Y$_{3}$FeO$_{6}$ [R-3, rhombohedral], substitutional Zr on the Y site, in the growth that favours it most by ML-r2SCAN with HSE06 band edges (remark: further charges may be stable) => E$_{form}$ (E$_{F}$ at midgap) -0.23 eV
N$_{8}$H$_{14}$O$_{12}$Sr$_{2}$ [P2$_{1}$/c, monoclinic] by ML-r2SCAN+rVV10 => bulk modulus 34.3 GPa
BiCrBO$_{5}$ [Pm-3m, cubic] by ML-r2SCAN+U => shear modulus of elasticity 100 GPa
a-Se-Ge-Hf (29 at.% Ge and 14 at.% Hf, balance Se) by ML-r2SCAN+rVV10 (remark: a learned potential made the glass) => formation energy per atom -0.51 eV atom⁻¹
AlP/Al0.3125Ga0.6875As on GaAs0.8125Sb0.1875(001) by ML-HSE06 + spin-orbit coupling (remark: this method failed a lab check) => band offset VBM(AlP) − VBM(Al$_{0.3125}$Ga$_{0.6875}$As) -0.70 eV
a-Si-Pd (19 at.% Pd, balance Si, density 2.310 g/cm³) by ML-r2SCAN+rVV10 (remark: a learned potential made the glass) => modulus of elasticity 109 GPa
BaCuZnMg [R3m, rhombohedral] by ML-r²SCAN => shear modulus of elasticity 14.4 GPa
RbPrTiO4 [Pbcm], (100) surface by ML-r²SCAN (remark: 4f levels left out) => ionization potential 3.77 eV
BaIn$_{2}$Te$_{2}$ [R-3m, rhombohedral] by ML-r²SCAN => shear modulus of elasticity 13.5 GPa
YIr$_{2}$In$_{5}$ [Immm, orthorhombic] by ML-r²SCAN => E$_{form}$ -0.38 eV atom⁻¹
V$_{6}$PtAl$_{5}$ [Immm, orthorhombic] by ML-r²SCAN => E$_{form}$ -0.46 eV atom⁻¹
Cs$_{2}$RbLaMnO$_{4}$ [Cmcm, orthorhombic] by ML-r²SCAN => electron effective mass 0.55 m₀